- GdYO<sub>3</sub> (space group Pnma): ML-PBE0 optical dielectric constant 3.91
- 62.7TiO<sub>2</sub>-29.2ZrO<sub>2</sub>-8.1Al<sub>2</sub>O<sub>3</sub> glass (mol%): ML-r2SCAN+rVV10 (remark: a learned potential made the glass) formation energy E<sub>f</sub> -3.39 eV atom⁻¹
- 53.6TiO<sub>2</sub>-19Nb<sub>2</sub>O<sub>5</sub>-27.4CaO glass (mol%): ML-r2SCAN+rVV10 (remark: a learned potential made the glass) E-modulus 92 GPa
- (100)-oriented Mg<sub>3</sub>Li surface (space group P4/mmm): ML-DFT-r2SCAN work function Φ 3.47 eV
- disilver oxide (Ag<sub>2</sub>O) (space group Pn-3m), substitutional Sr impurity at the Ag site: ML-r2SCAN with HSE06 band edges (remark: further charges may be stable) ε(+/0) − E<sub>v</sub> 1.00 eV
- (210)-oriented GdDyFe<sub>6</sub>Ni<sub>6</sub>P<sub>7</sub> surface (space group Fmm2): ML-RPBE energy of hydrogen adsorption with the revised Perdew–Burke–Ernzerhof (RPBE) functional -0.66 eV
- MgBe<sub>9</sub>Hg<sub>2</sub>Se<sub>12</sub> (space group P2), temperature: 300: ML-DFT-r2SCAN isotopically pure average lattice thermal conductivity at 300 K (r2SCAN, BTE) 5.0 W/(m K)
- H<sub>53</sub>Si<sub>29</sub>B<sub>12</sub>Zr<sub>6</sub> glass (density 2.195 g/cm³): ML-r2SCAN+rVV10 (remark: a learned potential made the glass) formation energy E<sub>f</sub> 0.09 eV atom⁻¹